Machine-learning estimates, not calculations

Sr(10-10)/YB4(100) was studied in ML-predicted r2SCAN+rVV10, where its ideal work of separation equals 2.3 J/m^2.

P-43m Cu3NbSe4(110) on Fd-3m ZnAl2O4(110) was studied in ML-predicted r2SCAN+rVV10, where its ideal work of separation equals 1.2 J/m^2.

Ru2Si(001)/YMg(100) was studied in ML-predicted r2SCAN+rVV10, where its ideal work of separation equals 3.5 J/m^2.

TiB2(10-12)/Cu2ZnSiS4(010) was studied in ML-predicted r2SCAN+rVV10 (remark: this method failed a lab check: work of separation), where its ideal work of separation equals 2.1 J/m^2.